Approximate values from a learned model (not first-principles results):

formula, space group, functional, predicted energy gap [eV]
Ca₂Sb₇Sc₈Y, No. 160, ML-r²SCAN+rVV10, 0.00
La2Ga6NiIrO9, P21/c, ML-r2SCAN meta-GGA, 0.24
Hf9Al4Mo3Pd2, P2/c, ML-r2SCAN meta-GGA, 0.00
AuBa₆PdRh, No. 163, ML-r2SCAN meta-GGA, 0.00